Rough figures, taken from calculations and perturbed at random.

Approximate HSE predicts the energy barrier for migration within the (0 0 1) plane for diffusion of the Si$_{Ga}$-V$_{Ga}$ complex in gallium nitride (doubly negative) to be 3.79 eV.
The value we adopt for the approximate HSE E$_b$ (neutral pair from neutral constituents, positive = bound) of the nitrogen-germanium pair (N$_{i}$–Ge$_{Al}$) in aluminum nitride is about 3.14 eV.
Evaluating the metastable ε(−6/−7) − E$_v$ for W on Hf's site next to a vacancy of Hf in HfZrO4 (Pc, an ordered alloy) (remark: some electrons of W_Hf–v_Hf(-7) may be the host's own; W_Hf–v_Hf(-7) may not be converged; W_Hf–v_Hf can rearrange into a lower defect; a level of W_Hf–v_Hf may be missing) with approximate HSE gives 4.74 eV.
Property: CBM of the film relative to the substrate; system: Ba$_3$SiO$_5$(110) deposited on Y$_2$MoO$_6$(100); approximate r²SCAN+rVV10 with HSE06 band edges value: 2.56 eV.
In the approximate HSE description of Cl migration by the interstitial mechanism in Si2N2O (Cmc21, orthorhombic, charge +1), the energy barrier for migration along [0 0 1] is 0.7 eV.
Method: approximate r²SCAN+rVV10; property: separation work; structure: P4/mmm MnAl(001) on I-42d ZnSnSb2(100) (remark: this method failed a lab check: work of separation); value: 1.32 J/m^2.
Evaluating the energy change on moving from the main interface site to an interstitial site in the interface for interstitial Cu at the Ge/Si(110) interface (incorporated dose: 1.59x10^14 at/cm2) (remark: another sort of site lies lower) with approximate HSE gives -0.02 eV.
The approximate PBE0 E$_b$ (V$_{Ga}$′′′ + H$_{i}^{•}$ ⇌ (V$_{Ga}$-H$_{i}$)′′, positive = bound) for the hydrogen-vacancy pair (H$_{i}$–V$_{Ga}$) in IGZO (P2/m, ordered alloy structure) (remark: v_Ga can rearrange into a lower defect) is 3.1 eV.
As for Ti on Al's site next to interstitial H in wurtzite AlN (P63mc), the E$_b$ (neutral pair from neutral constituents, positive = bound) with approximate HSE comes out at 2.4 eV.
The metastable ε(+2/+1) − E$_v$ obtained with approximate HSE for the vacancy-fluorine pair (V$_{N}$–F$_{O}$) in disilicon dinitride oxide (Cmc2$_1$) (remark: F_O–v_N can rearrange into a lower defect) is about 1.87 eV.
The table lists the approximate HSE E$_b$ (neutral pair from neutral constituents, positive = bound) for the tantalum-oxygen pair (Ta$_{Mo}$–O$_{S}$) in 2H-molybdenum disulfide (P6$_3$/mmc) as about 0.5 eV.
For F on O's site next to F on O's site in ZrSiO4 (I41/amd), the lowest energy found at a separation of 4.21 Å relative to the nearest-neighbor pair (charge state +2) expected from approximate r²SCAN is 0.3 eV.
